A fitted model's guesses (not first-principles results).

Calculations on F2SnSr2Te3 (Pnma) with ML-hybrid DFT (HSE06) yield an estimated bandgap of 1.37 eV.